Estimates, from a fitted model

# ML-estimated band gap [electron volts]; ML-estimated bulk modulus [GPa]
Eu<sub>0.4</sub>Ce<sub>0.6</sub>ErCuS<sub>3</sub>, 1.64 67
Cs2Sn0.91In0.1I5.9, 1.21 10.4
Ag<sub>3</sub>NbSe<sub>4</sub>, 2.05 23.1
TaSm<sub>2</sub>NaO<sub>6</sub> (P2<sub>1</sub>/c, monoclinic), 4.45 114
PGeS, 2.07 22.2
CaBiSO, 1.33 55
AgRb<sub>2</sub>P, 1.41 20.6
Ta<sub>2</sub>Cs<sub>3</sub>S<sub>11</sub>F (Cc, monoclinic), 2.16 15.9
Rb<sub>1.98</sub>Cs<sub>0.02</sub>PtI<sub>6</sub>, 1.31 14.4
AgRbS, 2.07 25.9
EuSnTl<sub>2</sub>Te<sub>4</sub>, 0.81 21.3
AgMg<sub>3</sub>PS<sub>6</sub>, 3.08 49.7
P2Se2.8S0.2, 2.34 17.7
K3NaHo2S5, 3.12 37.8
Al<sub>0.89</sub>Y<sub>0.11</sub>N, 4.99 183
MgP<sub>4</sub>H<sub>16</sub>Cl<sub>2</sub>O<sub>16</sub>, 7.08 25.8
InMg<sub>2</sub>YTe<sub>5</sub>, 1.34 32.7
Na<sub>1.95</sub>Li<sub>0.05</sub>B<sub>4</sub>O<sub>7</sub>, 4.81 40.0
AuSrOF<sub>3</sub>, 3.01 49.9
Fe<sub>6</sub>Rb<sub>2</sub>S<sub>7</sub>, 0.63 26.3
KMg1.95Pb0.05BI2O3, 5.53 26.4
RbScS<sub>2</sub>O<sub>6</sub>, 5.47 31.8
CeN<sub>3</sub>O<sub>9</sub>, 3.77 24.2
ZnS0.4O0.6, 2.93 109
K<sub>2</sub>Au<sub>0.4</sub>Cl<sub>0.6</sub>I<sub>5</sub>O<sub>15</sub>, 2.76 25.2
Zn<sub>2</sub>Gd<sub>6</sub>RbSbO<sub>13</sub>, 4.26 120
Fe<sub>2</sub>O<sub>2.9</sub>S<sub>0.1</sub>, 1.93 189
Ca<sub>2</sub>IN (R-3m, rhombohedral), 2.86 58
LaAgGeTe<sub>4</sub>, 0.72 30.2
TiCl<sub>0.75</sub>Br<sub>0.25</sub>O, 1.95 31.4
Ni<sub>2</sub>Mg<sub>4</sub>PrP<sub>5</sub>O<sub>20</sub>, 4.80 105
Ca4Gd2Nb2ZnO13, 4.04 143